Formula, Symmetry, Functional, Coefficient α of the SOC-induced valence-band spin splitting [eV Å]
monoclinic Na3GdMg2O6, No. 12, ML-r2SCAN with spin–orbit coupling, 0.0000
orthorhombic Mg2Sb2IBrO4, No. 43, ML-r2SCAN with spin–orbit coupling, 0.2148
trigonal RbSc(SO4)2, No. 164, ML-r2SCAN with spin–orbit coupling, 0.0000
monoclinic SrYF5, No. 15, ML-r2SCAN with spin–orbit coupling, 0.0000
monoclinic KTlBeBr4, No. 11, ML-r2SCAN with spin–orbit coupling, 0.0000
cubic HgCo2S4, No. 227, ML-r2SCAN with spin–orbit coupling, 0.0000
monoclinic MgBe2Se3, No. 9, ML-r2SCAN with spin–orbit coupling, 0.0828
monoclinic H12Pb2C9O4, No. 14, ML-r2SCAN with spin–orbit coupling, 0.0000